Estimates, from a fitted model

For each compound: ML-estimated bulk modulus [GPa]; ML-estimated Debye temperature [K]; ML-estimated total thermal conductivity [W/mK]; ML-estimated elastic modulus E [GPa]; ML-estimated point of fusion [K]
Hf3O | 162 270 6.8 186 2400
Zr5N6 (#193) | 214 580 9.0 329 2800
Cu(ClO3)2 | 18.8 240 1.92 29.1 440
Zn8Cu4.75Pd0.25 (I-43m) | 121 410 61 153 1000
Ir0.8Cr0.2O2 | 289 460 47.9 261 1700
KCr4FeO8 | 152 530 4.80 171 2000
CaO6 | 24.5 310 1.99 34.0 590
Hf0.98Sc0.02 | 109 240 23.4 140 2400
Ge6HoNi6 (P6/mmm) | 149 400 15.6 191 1400
CsAlSiS4 | 18.7 220 1.26 27.2 1100
In0.2Cu0.8Te2 | 46.4 190 3.04 50 870
CdAgO2 | 110 270 5.1 84 1300
Te3P2 | 27.5 180 1.65 43.6 640
Cs6HgSe4 | 15.5 110 0.491 16.8 940
Zr2La | 56 190 9.8 56 1500
MnGe4 (#14) | 93 380 10.4 152 900
Cs2As4Pd2.97Cu0.03O14 | 29.2 230 3.27 42.5 1100
RbAlSiO4 | 54 440 2.46 84 1600
Ce3Ag4Ge4 | 83 260 3.26 110 1600
Mo1.13Se0.3Te1.7 | 43.6 190 7.1 66 1400
Mg2Ni3S5 | 80 380 3.46 108 1400
CsGeSe2O8 | 32.2 280 2.42 56 960
Cu3Mo3N | 244 410 8.4 252 1500
Ta2PbO | 137 190 10.4 124 1700
Al0.48Fe0.52O2H | 150 720 6.6 217 1200
Gd2W2O7 | 164 410 4.16 198 2100
Mn0.78Ru0.22 | 132 400 13.2 199 1500
LaCu4Ga (#191) | 92 280 20.5 95 1200
FeSeO3 (Pbca) | 59 350 3.24 77 1000
Cu5Te3 | 70 220 8.7 62 1100
GeClO | 16.2 210 2.72 27.8 560
YbFe2 | 97 270 13.5 109 1400